crystal; space group; functional; remark; result
Cr₃C₂(100) on Ba₂TiSi₂O₈(100); -; ML-r²SCAN+rVV10 with HSE06 band edges; this method failed a lab check; barrier height ΦBn 1.24 eV
interface of InₓGa₁₋ₓAs (x = 0.5625) with In₀.₆₈₇₅Ga₀.₃₁₂₅As₀.₈₁₂₅Sb₀.₁₈₇₅, pseudomorphic on GaSb(001); -; ML-HSE06 + SOC; this method failed a lab check; CBO (In₀.₆₈₇₅Ga₀.₃₁₂₅As₀.₈₁₂₅Sb₀.₁₈₇₅ relative to In₀.₅₆₂₅Ga₀.₄₃₇₅As) 0.01 eV
C₁₃H₂₄N₂O(100) surface; #13; ML-r²SCAN+rVV10; -; VBM depth below vacuum 4.70 eV
CaNiC(100) surface; #131; ML-r²SCAN; -; surface formation energy 1.48 J m-2